tetragonal Sr2MgMnO6 (strontium magnesium manganese oxide) in No. 87, (001) slab; ML-r2SCAN; work function: 4.36 eV
tetragonal PtGe4 (platinum germanide) in No. 139; ML-r2SCAN; bare plasma frequency ω_pl: 6.42 eV
YAu/Ge(110); ML-r²SCAN with HSE06 band edges (remark: this method failed a lab check); electron injection barrier: 0.48 eV
amorphous Ta54Hf38Ba8 oxide; ML-r2SCAN (remark: a learned potential made the glass); dielectric constant κ (static): 17.8